Learned estimates of DFT results for known or invented materials (not calculations).

We ran ML-r2SCAN+rVV10 with HSE06 band edges on CuAu(101) on ZrO2(100) (polar orthorhombic hafnia structure) and found that its n-type barrier height is 1.5 eV.

We ran ML-r2SCAN+rVV10 with HSE06 band edges on the iron(110)/yttrium fluoride (010) interface and found that its n-type barrier height is 3.6 eV.